These calculated values have been blurred a little, so none is exact

compound; case; theory; (+2/0) level relative to the valence band maximum [eV]
4H-SiC; P on the Si site complexed with a F interstitial; approximate DFT-HSE06; 0.75